Within ML-PBEsol, the sodium copper ruthenium fluoride Na3Cu2Ru2F [F-43m, No. 216] is found to have a resistivity at 300 K of 25 μΩ cm.
Within ML-r2SCAN, Mn3CAs [Cmcm, No. 63] is found to have a resistivity at 300 K of 77 μΩ cm.
Within ML-PBEsol, the titanium nitride Ti3N2 [R-3m, No. 166] is found to have a resistivity at 300 K of 33 μΩ cm.
Within ML-r2SCAN, the cobalt bismuth antimonide CoBiSb2 [Immm, No. 71] is found to have a resistivity at 300 K of 37 μΩ cm.